Task: estimate the ML-HSE result for hexagonal Li2PrBO4 in P63/m (remark: 4f levels left out).
Answer: predicted band-gap energy 5.8 eV

Q: What does ML-GW (G0W0@r2SCAN) give for orthorhombic Y3CuSiS7 in Fddd?
A: The predicted band-gap energy is 2.8 eV.

Task: estimate the ML-DD-r2SCANH with spin-orbit coupling result for monoclinic Sr2Sb2SnS7 in P21/m.
Answer: predicted band-gap energy 1.5 eV

Q: What does ML-DD-RSH-CAM with spin-orbit coupling give for orthorhombic strontium tungstate in Pbcn?
A: The predicted band-gap energy is 7.4 eV.

Q: What does ML-HSE give for Zn4Ga5In3O16 in R3m?
A: The predicted band-gap energy is 3.1 eV.

Q: What does ML-HSE give for rhombohedral PdSeBr2 in R-3?
A: The predicted band-gap energy is 1.6 eV.

Q: What does ML-DD-r2SCANH with spin-orbit coupling give for tetragonal Zn4OS3 in I-42m?
A: The predicted band-gap energy is 3.2 eV.

Q: What does ML-PBE0 give for NdPO4 in P21/c (remark: 4f levels left out)?
A: The predicted band-gap energy is 8.3 eV.

Q: What does ML-HSE give for monoclinic AcWO4Br in C2/m?
A: The predicted band-gap energy is 4.0 eV.

Task: estimate the ML-HSE result for orthorhombic K2Rb3Na2TlO4 in Ibam.
Answer: predicted band-gap energy 2.5 eV

Q: What does ML-DD-r2SCANH with spin-orbit coupling give for triclinic Mg2V2Br3Cl3O2 in P-1?
A: The predicted band-gap energy is 3.5 eV.

Q: What does ML-HSE give for monoclinic LiGdGe28Te6Se24 in Pm?
A: The predicted band-gap energy is 1.0 eV.